Output of a DFT surrogate for possibly hypothetical materials

| Compound | Symmetry | Functional | Debye temperature [K] |
|---|---|---|---|
| Mg6GaSi2 | Immm | ML-DFT-r2SCAN | 455 |
| SnMnCu₂TeS₃ | Cm | ML-r2SCAN+rVV10 | 258 |
| MgTaTiPd3O | I4/mmm | ML-DFT-r2SCAN | 335 |
| ZnIn₂ScN | P4/mmm | ML-DFT-r2SCAN | 327 |